Machine-learning estimates, not calculations

| formula | symmetry | system | theory | remark | result |
|---|---|---|---|---|---|
| diamond | - | interstitial Cd atom carrying total charge 0 | ML-estimated r2SCAN | - | long-range migration barrier 1.88 eV |
| Ge-I | - | complex of Ta replacing a Ge atom and a vacant Ge site | surrogate HSE06 | - | binding energy of the -2 complex 1.7 eV |
| α-Al2O3 | R-3c | F substituting for O paired with B substituting for Al at nearest-neighbour distance | ML-predicted HSE06 | - | binding energy, neutral complex from neutral partners 1.93 eV |
| w-AlN | - | complex of substitutional calcium on the aluminum sublattice and molybdenum replacing an aluminum atom | ML-predicted HSE06 | - | binding energy (attraction positive) for Ca_Al(-1) + Mo_Al(+2) → Ca_Al–Mo_Al(+1) 1.17 eV |
| hafnon, HfSiO4 | - | Ba on Si's site next to interstitial Mn | surrogate HSE06 | shallow levels aren't counted | position of the +2/+1 level above the VBM 1.89 eV |
| beta-Ga2O3 | C2/m | first-neighbour pair formed by a single Sr atom replacing Ga and one H atom in an interstitial position | ML-HSE06 | - | fixed-charge binding energy for Sr_Ga(0) + H_i(+1) → Sr_Ga–H_i(+1) 0.47 eV |
| wurtzite GaN | P63mc | nearest-neighbor pair of interstitial N and substitutional Li on the Ga sublattice | estimated HSE06 | - | binding energy associated with Li_Ga(0) + N_i(+1) → Li_Ga–N_i(+1) 3.47 eV |
| 4H-SiC | P63mc | single Au atom replacing C immediately neighbouring Ti occupying one Si site | ML-estimated HSE06 | shallow levels aren't counted | (0/-1) level measured from the valence band maximum 1.45 eV |
| La2O3 | P-3m1 | mobile interstitial Se in the +2 charge state, hexagonal | ML-predicted HSE06 | - | long-range migration barrier 1.3 eV |
| monoclinic HfO2 | - | In_Hf-Nb_Hf complex | estimated HSE06 | shallow levels aren't counted | transition level above valence band (+1/0) 0.35 eV |
| monoclinic ZrO2 | P21/c | Ge on the Zr sublattice next to one S atom in place of a host O atom | estimated HSE06 | - | pair binding energy at total charge +2 1.52 eV |
| α-quartz SiO2 | - | Cu atom at an interstitial site next to a Fe interstitial | ML-predicted HSE06 | - | complex binding energy, Cu_i(-1) + Fe_i(0) → Cu_i–Fe_i(-1) 0.8 eV |